# ML estimates for known or invented materials (not simulated directly)

## KTaO3 (space group C2/m, no. 12), O vacancy
ML-HSE06 results
remark: further charges may be stable
(+/0) CTL below the CBM: 1.0 eV

## MoO3 (space group Pnma, no. 62), Co dopant on a Mo site
ML-HSE06 results
remark: further charges may be stable
(+/0) CTL below the CBM: 2.3 eV

## MgGeN2 (space group Pna21, no. 33), Tm dopant on a Mg site
ML-r²SCAN with HSE06 band edges results
remark: further charges may be stable; 4f levels left out
(+/0) CTL below the CBM: 0.0 eV

## ordered Cd0.25Zn0.75Se (space group P-43m, no. 215), Al dopant on a Zn site
ML-DD-RSH-CAM results
remark: further charges may be stable
(+/0) CTL below the CBM: 0.1 eV